Machine-learning estimates for possibly hypothetical materials (not first-principles results):

amorphous Ge₃₁Se₁₈Te₅₁ was studied in ML-r2SCAN+rVV10 (remark: a learned potential made the glass), where its ΔE_form equals -0.01 eV/atom.

amorphous As₂₈S₆₉Se₃ was studied in ML-r2SCAN+rVV10 (remark: a learned potential made the glass), where its ΔE_form equals 0.00 eV/atom.

Within ML-r2SCAN meta-GGA, SrMg₈Ga₄CoPt [Amm2, orthorhombic] is found to have a free-carrier plasma frequency of 3.24 eV.

Within ML-r2SCAN meta-GGA, Ag₂Al [Cm, monoclinic] is found to have an enthalpy of formation of -0.05 eV/atom.

RbZrSe [P4/nmm, tetragonal] was studied in ML-r2SCAN meta-GGA, where its enthalpy of formation equals -1.10 eV/atom.

Within ML-r2SCAN meta-GGA, TiAs₂O₇ [P2₁, monoclinic] is found to have a hole mass of 6.3 m0.

the Hf₂Pd/In₂AsP(001) interface was studied in ML-r2SCAN with HSE06 band edges (remark: this method failed a lab check), where its Schottky barrier to the conduction band equals -0.10 eV.

amorphous Ga₃₁Ge₁₃S₄₂Si₁₄ was studied in ML-r2SCAN+D3 (remark: a learned potential made the glass), where its predicted electronic band gap ignoring tail states equals 1.79 eV.

amorphous Ge₄Sb₂₇Te₆₉ was studied in ML-r2SCAN with HSE06's shift (remark: a learned potential made the glass; this method failed a lab check), where its predicted Tauc band gap equals 0.57 eV.

Within ML-r2SCAN+rVV10 with HSE06 band edges, Fm-3m Al(100) on R-3m Ge4As2Te7(0001) (remark: this method failed a lab check) is found to have a Schottky barrier to the conduction band of 0.08 eV.

Ni3Ge on CdZnTe2(110) was studied in ML-r2SCAN with HSE06 band edges (remark: this method failed a lab check), where its Schottky barrier to the conduction band equals 0.52 eV.

Within ML-r2SCAN+rVV10, amorphous H₂₄Ti₇₆ (ρ = 2.102 g/cm³) (remark: a learned potential made the glass) is found to have a Young's modulus of 102 GPa.

Ho₄S₄(BS₃)Cl [P1, triclinic] was studied in ML-r2SCAN meta-GGA, where its hole mass equals 2.24 m0.

Within ML-r2SCAN meta-GGA, Ti₁₆Mn₃RuN₃(010) surface [Pmmm, orthorhombic] is found to have a DFT-r2SCAN OH adsorption energy of -2.68 eV.

Within ML-r2SCAN with HSE06 band edges, the YB₂/c-BN(110) interface (remark: this method failed a lab check) is found to have a Schottky barrier to the conduction band of 2.51 eV.

Al₂O₃ with a largely disordered Zr₃Zn metal gate was studied in ML-r2SCAN meta-GGA (remark: a learned potential made the glass), where its ideal work of separation with unrelaxed surfaces equals 3.62 J/m^2.